Estimated by a model fitted to DFT

CaF2 (Fm-3m), Si on F's site next to Zr on Ca's site by ML-predicted HSE06 → binding energy of the complex (neutral pair from neutral constituents, positive means attraction) 6.69 eV